{"compound": "Y2PtCu", "space_group": "P2_1/m, No. 11", "method": "ML-r2SCAN", "ρλ [×10⁻¹⁶ Ω m²]": 15.9}
{"compound": "LaNiAl5", "space_group": "P4/mmm, No. 123", "method": "ML-r2SCAN", "perceptual lightness L*": 80.0}
{"compound": "La2Pd2Sn", "space_group": "P4/mbm, No. 127", "method": "ML-r2SCAN", "stiffness coefficient c13 [GPa]": 65}
{"compound": "Ba2IrZnC", "space_group": "Pmm2, No. 25", "method": "ML-r2SCAN", "cohesive energy per atom [eV atom⁻¹]": 4.28}